Rough figures, taken from calculations and perturbed at random.

At the approximate DFT-HSE06 level, the (+1/-1) level's depth below the conduction band minimum for the Ga_Al-C_Al associate in corundum (Al2O3) (remark: C_Al–Ga_Al(-1) has rearranged away from the named sites) is 3.50 eV.
We consider the V_Al-Hf_Al associate in sapphire (Al2O3), for which the approximate DFT-HSE06 (0/-1) level's depth below the conduction band minimum is about 6.96 eV.
Our approximate DFT-HSE06 estimate of the (0/-2) level's depth below the conduction band minimum for Sc on Hf's site next to Y on Hf's site in HfZrO4 (Pc, an ordered alloy) is about 4.2 eV.
Within the approximate DFT-HSE06 approximation, the (+1/0) level's depth below the conduction band minimum for the F_i-Cl_C associate in 4H-SiC takes the value 1.0 eV.
